Surrogate-model predictions

Crystal, Space group, System, Functional, Remark, Result
monoclinic HfO2, P21/c, S on O's site next to interstitial C, surrogate HSE06, -, binding energy of the pair in charge state -4 0.61 eV
monoclinic ZrO2, -, zirconium vacancy beside a La_Zr substitution, estimated HSE06, -, binding energy (Fermi level at the conduction band's bottom) -0.16 eV
α-quartz SiO2, -, P_O-Li_i complex, ML-predicted HSE06, -, binding energy when E_F lies at mid-gap 1.3 eV
wurtzite GaN, -, As occupying one Ga site directly beside a single Nb atom replacing Ga, ML-estimated HSE06, -, binding energy (positive if they attract) (As_Ga(0) + Nb_Ga(+1) → As_Ga–Nb_Ga(+1)) 0.73 eV
4H-SiC, P63mc, substitutional In on the Si sublattice next to Si substituting for C, ML-estimated HSE06, -, charge-conserving binding energy for In_Si(0) + Si_C(+1) + 2 h⁺ → In_Si–Si_C(+3) 1.61 eV
α-Al2O3, R-3c, strontium substituting for aluminum beside nickel in place of one aluminum atom, surrogate HSE06, -, defect-pair binding energy for Ni_Al(0) + Sr_Al(-1) → Ni_Al–Sr_Al(-1) 0.55 eV
beta-Si3N4, P63/m, Ca on Si's site next to interstitial O, ML-predicted HSE06, shallow levels aren't counted, ε(0/-1) above the valence band maximum 1.49 eV
wurtzite AlN, P63mc, Fe on Al's site next to Nb on Al's site, surrogate HSE06, -, binding energy with pair and constituents neutral 1.51 eV